- Zr4Al4Ga5Ge15 (space group #123): ML-DFT-r2SCAN ρ × λ (worst axis) 54 ×10⁻¹⁶ Ω m²
- Hf2Zr2Bi2Ir4Pd3 (space group #63): ML-DFT-r2SCAN ρ × λ (worst axis) 61 ×10⁻¹⁶ Ω m²